Learned estimates of DFT results for materials that may not exist.

ML-r2SCAN+rVV10 run on cubic GaP(100) on a tetragonal AlInP₂(100) [zincblende (110)] substrate finished: minimum atom–atom distance between film and substrate = 2.29 Å
ML-r2SCAN+rVV10 run on trigonal Ag₂F(011̄1) on a tetragonal PbTiO₃(100) substrate finished: minimum atom–atom distance between film and substrate = 1.98 Å
ML-r2SCAN+rVV10 run on NaCl-type LiI(100) on a monoclinic ZrO₂(111) substrate, lattice match 2 finished: minimum atom–atom distance between film and substrate = 1.86 Å
ML-r2SCAN+rVV10 run on Fm-3m MgS(100) on Im-3m W(110), fit 2 finished: minimum atom–atom distance between film and substrate = 2.57 Å
ML-r2SCAN+rVV10 run on fcc Cu(111) on an orthorhombic Rh₂S₃(100) substrate finished: minimum atom–atom distance between film and substrate = 2.26 Å
ML-r2SCAN+rVV10 run on cubic LaS(100) on a tetragonal CuGaSe₂(110) substrate finished: minimum atom–atom distance between film and substrate = 2.87 Å
ML-r2SCAN+rVV10 run on zircon-type ZrSiO₄(100) on a cubic AlP(110) substrate finished: minimum atom–atom distance between film and substrate = 1.81 Å
ML-r2SCAN+rVV10 run on cubic CaO(100) on a tetragonal PbTiO₃(210) substrate finished: minimum atom–atom distance between film and substrate = 1.93 Å
ML-r2SCAN+rVV10 run on tetragonal Dy₂O₂Te(101) on a tetragonal Ca₂ZnN₂(001) substrate finished: minimum atom–atom distance between film and substrate = 2.27 Å
ML-r2SCAN+rVV10 run on Pna21 MgSiN2(010) on P42/mmc PtS(101) finished: minimum atom–atom distance between film and substrate = 2.05 Å
ML-r2SCAN+rVV10 run on cubic ScSe(100) on a rhombohedral LaCuO₂(011̄2) substrate finished: minimum atom–atom distance between film and substrate = 2.00 Å
ML-r2SCAN+rVV10 run on cubic MgAl₂O₄(100) on a kesterite-type Cu₂ZnSnS₄(100) substrate finished: minimum atom–atom distance between film and substrate = 1.91 Å
ML-r2SCAN+rVV10 run on rhombohedral AgScO₂(0001) on an orthorhombic LaOS(110) substrate finished: minimum atom–atom distance between film and substrate = 2.10 Å
ML-r2SCAN+rVV10 run on I4/mcm W2B(001) on Fm-3m NaCl(100) finished: minimum atom–atom distance between film and substrate = 2.73 Å
ML-r2SCAN+rVV10 run on bct In(101) on a cubic CsH(100) substrate finished: minimum atom–atom distance between film and substrate = 2.09 Å
ML-r2SCAN+rVV10 run on L12 PaIr₃(100) on a tetragonal Ba₂Nb₅O₉(001) substrate finished: minimum atom–atom distance between film and substrate = 2.33 Å
ML-r2SCAN+rVV10 run on rhombohedral InF₃(011̄2) on a cubic HoTl(110) substrate finished: minimum atom–atom distance between film and substrate = 2.12 Å
ML-r2SCAN+rVV10 run on cubic TaC(100) on a monoclinic V₂Se₉(110) substrate finished: minimum atom–atom distance between film and substrate = 2.21 Å
ML-r2SCAN+rVV10 run on cubic K₂SiF₆(111) on an orthorhombic RuB₂(110) substrate, lattice match 3 finished: minimum atom–atom distance between film and substrate = 3.01 Å
ML-r2SCAN+rVV10 run on tetragonal AlInAs₂(100) [zincblende (110)] on an orthorhombic TiGe₂(111) substrate finished: minimum atom–atom distance between film and substrate = 2.41 Å
ML-r2SCAN+rVV10 run on P63/mmc C(0001) on Fddd TiSi2(001) finished: minimum atom–atom distance between film and substrate = 2.91 Å
ML-r2SCAN+rVV10 run on hexagonal Si₃N₄(101̄0) on a trigonal Te(101̄0) substrate finished: minimum atom–atom distance between film and substrate = 2.10 Å
ML-r2SCAN+rVV10 run on rock-salt ThGe(100) on a monoclinic BiS₂(110) substrate finished: minimum atom–atom distance between film and substrate = 2.55 Å
ML-r2SCAN+rVV10 run on P63/mmc Nd(0001) on Pmn21 Cu2ZnSiS4(110) finished: minimum atom–atom distance between film and substrate = 2.72 Å